{"formula": "amorphous Ge20Si13Se67", "xc": "ML-r²SCAN+D3", "remark": "a learned potential made the glass", "formation energy [eV/atom]": -0.3}
{"formula": "a-SiSrOxNy (Si:Sr = 71:29, O:N = 63:37)", "xc": "ML-r²SCAN", "remark": "a learned potential made the glass", "formation energy [eV/atom]": -2.3}
{"formula": "amorphous As39Sb19S42", "xc": "ML-r²SCAN+D3", "remark": "a learned potential made the glass", "formation energy [eV/atom]": 0.0}
{"formula": "amorphous Si57Ti34Ta9 oxide", "xc": "ML-r²SCAN", "remark": "a learned potential made the glass", "formation energy [eV/atom]": -2.9}
{"formula": "a-Si0.6Y0.28Ti0.12O1.86", "xc": "ML-r²SCAN", "remark": "a learned potential made the glass", "formation energy [eV/atom]": -3.2}
{"formula": "amorphous Si91Ti9 oxynitride with 28% N", "xc": "ML-r²SCAN", "remark": "a learned potential made the glass", "formation energy [eV/atom]": -2.3}
{"formula": "amorphous Si46Al43Ti11 oxynitride with 22% N", "xc": "ML-r²SCAN", "remark": "a learned potential made the glass", "formation energy [eV/atom]": -2.6}
{"formula": "amorphous As63La32Y5 oxynitride with 37% N", "xc": "ML-r²SCAN", "remark": "a learned potential made the glass", "formation energy [eV/atom]": -1.9}
{"formula": "amorphous As27Ga6Se67", "xc": "ML-r²SCAN+D3", "remark": "a learned potential made the glass", "formation energy [eV/atom]": -0.1}
{"formula": "a-La0.56Al0.3Si0.14O1.57", "xc": "ML-r²SCAN", "remark": "a learned potential made the glass", "formation energy [eV/atom]": -3.4}
{"formula": "a-TaSiYOxNy (Ta:Si:Y = 55:35:10, O:N = 87:13)", "xc": "ML-r²SCAN", "remark": "a learned potential made the glass", "formation energy [eV/atom]": -2.7}
{"formula": "a-SiTiTaOxNy (Si:Ti:Ta = 74:17:9, O:N = 94:6)", "xc": "ML-r²SCAN", "remark": "a learned potential made the glass", "formation energy [eV/atom]": -2.8}
{"formula": "a-Te0.69Sc0.19Al0.12O1.845", "xc": "ML-r²SCAN", "remark": "a learned potential made the glass", "formation energy [eV/atom]": -1.9}
{"formula": "a-Si0.37Y0.36Sc0.27O1.685", "xc": "ML-r²SCAN", "remark": "a learned potential made the glass", "formation energy [eV/atom]": -3.5}
{"formula": "amorphous Si51La39Al10 oxynitride with 39% N", "xc": "ML-r²SCAN", "remark": "a learned potential made the glass", "formation energy [eV/atom]": -2.5}
{"formula": "amorphous As81Ta19 oxide", "xc": "ML-r²SCAN", "remark": "a learned potential made the glass", "formation energy [eV/atom]": -2.0}
{"formula": "a-Al0.45Si0.25Sr0.18Mg0.12O1.475", "xc": "ML-r²SCAN", "remark": "a learned potential made the glass", "formation energy [eV/atom]": -3.1}
{"formula": "a-SiYScOxNy (Si:Y:Sc = 54:27:19, O:N = 77:23)", "xc": "ML-r²SCAN", "remark": "a learned potential made the glass", "formation energy [eV/atom]": -2.8}
{"formula": "a-GeMgAlOxNy (Ge:Mg:Al = 70:23:7, O:N = 67:33)", "xc": "ML-r²SCAN", "remark": "a learned potential made the glass", "formation energy [eV/atom]": -1.8}
{"formula": "amorphous Al63Si37 oxynitride with 10% N", "xc": "ML-r²SCAN", "remark": "a learned potential made the glass", "formation energy [eV/atom]": -2.8}
{"formula": "a-Si0.8La0.16Sc0.04O1.9", "xc": "ML-r²SCAN", "remark": "a learned potential made the glass", "formation energy [eV/atom]": -3.1}
{"formula": "a-GaMgOxNy (Ga:Mg = 67:33, O:N = 62:38)", "xc": "ML-r²SCAN", "remark": "a learned potential made the glass", "formation energy [eV/atom]": -1.8}
{"formula": "a-Ge0.12Te0.77Se0.11", "xc": "ML-r²SCAN+D3", "remark": "a learned potential made the glass", "formation energy [eV/atom]": 0.1}
{"formula": "a-Si0.37Se0.63", "xc": "ML-r²SCAN+D3", "remark": "a learned potential made the glass", "formation energy [eV/atom]": -0.4}